| formula | space group | functional | zero-point vibrational energy [meV/atom] |
|---|---|---|---|
| InF3 | Cmcm | ML-DFT-r2SCAN | 49.0 |
| AlN9 | R-3, #148 | ML-DFT-r2SCAN | 121 |
| MgSn2 | Pa-3, #205 | ML-DFT-r2SCAN | 22.0 |
| PdS6Ti2 | P-1, #2 | ML-r²SCAN+rVV10 | 45.7 |